Estimated by a model fitted to DFT

| Formula | Theory | Remark | Work of separation [J/m²] |
|---|---|---|---|
| I4/mmm Mn2Au(110) on I4/mcm Co2B(211) | ML-predicted r2SCAN+rVV10 | - | 3.4 |
| tetragonal Cr5B3(101) on top of orthorhombic Na3AgO2(001) | ML-predicted r2SCAN+rVV10 | this method failed a lab check: work of separation | 1.8 |
| hexagonal Hf(0001) on top of monoclinic Pd5B2(100) | ML-predicted r2SCAN+rVV10 | - | 4.3 |
| hexagonal Cd(10-10) on top of orthorhombic Ta3S2(010) | ML-predicted r2SCAN+rVV10 | - | 0.5 |
| rock-salt ErAs(100) on top of rhombohedral RbErS2(0001) | ML-predicted r2SCAN+rVV10 | this method failed a lab check: work of separation | 0.2 |
| C40 TaGe2(0001) on top of TiSi2(010) [Cmcm] | ML-predicted r2SCAN+rVV10 | - | 3.5 |
| Fm-3m DyH2(110) on Pnma MoGe2(001) | ML-predicted r2SCAN+rVV10 | - | 2.1 |
| rock-salt TbAs(100) on top of fcc Al(100) | ML-predicted r2SCAN+rVV10 | - | 1.3 |
| P42/nmc Nb4O5(201) on Pm-3n V3Sb(111) | ML-predicted r2SCAN+rVV10 | - | 3.1 |
| orthorhombic NiGe(001) on top of delafossite PtCoO2(11-20) | ML-predicted r2SCAN+rVV10 | - | 2.6 |
| P63/mmc WB2(10-12) on Pnma Nb2C(201) | ML-predicted r2SCAN+rVV10 | - | 5.3 |
| tetragonal Ti5Se4(100) on top of Td-WTe2(001) | ML-predicted r2SCAN+rVV10 | - | 0.3 |
| cubic CsAu(110) on top of tetragonal LaOF(100) | ML-predicted r2SCAN+rVV10 | - | 0.9 |
| fcc Co(110) on top of rhombohedral GeSb2Te4(0001) | ML-predicted r2SCAN+rVV10 | this method failed a lab check: work of separation | 1.7 |
| Pm-3m RuAl(110) on Fd-3m ScNi2(110) | ML-predicted r2SCAN+rVV10 | - | 4.3 |
| TaN(10-10) [P-6m2] on top of orthorhombic CuTe(001) | ML-predicted r2SCAN+rVV10 | - | 0.4 |